Machine-learning estimates, not calculations

Calculations on a HoN(100)/monoclinic ZrO₂(11-1) stack with estimated r2SCAN+rVV10 yield an interface separation energy of 1.3 J m⁻². With estimated r2SCAN+rVV10, we obtain for a SmRh(110)/tetragonal ZrO₂(101) stack (remark: this method failed a lab check: work of separation) an interface separation energy of 1.6 J m⁻². With estimated r2SCAN+rVV10, we obtain for a monoclinic HfO₂(10-1)/TmOI(001) stack an interface separation energy of 0.3 J m⁻². Calculations on a GeS(100)/CaCd₂Sb₂(10-11) stack with estimated r2SCAN+rVV10 yield an interface separation energy of 0.5 J m⁻². Calculations on I41/amd YPO4(110) on C2/c LaNbO4(010) with estimated r2SCAN+rVV10 yield an interface separation energy of 1 J m⁻². Calculations on Pm-3m HfIr3(111) on Fd-3m ZrMo2(111) with estimated r2SCAN+rVV10 yield an interface separation energy of 5.9 J m⁻². With estimated r2SCAN+rVV10, we obtain for a Nb₂Se₉(001)/CrN(100) stack an interface separation energy of 0.7 J m⁻². Calculations on a CaO(100)/AlGa₃N₄(010) [wurtzite (11-20)] stack with estimated r2SCAN+rVV10 yield an interface separation energy of 0.9 J m⁻². Calculations on I-4 ZnGa2Te4(100) on C2/m GaTe(20-1) with estimated r2SCAN+rVV10 yield an interface separation energy of 0.2 J m⁻². With estimated r2SCAN+rVV10, we obtain for a hexagonal BN(0001)/Na₃OCl(110) stack an interface separation energy of 0.2 J m⁻². With estimated r2SCAN+rVV10, we obtain for a Co₂MnGe(111)/Zr₃Al₃C₅(0001) stack an interface separation energy of 3.8 J m⁻². With estimated r2SCAN+rVV10, we obtain for the Ag(111)–Si-terminated CoSi(111) (FeSi type) interface (remark: this method has passed no lab check, and failed one on pairs that react) a work of interfacial separation per unit area of 2.4 J m⁻².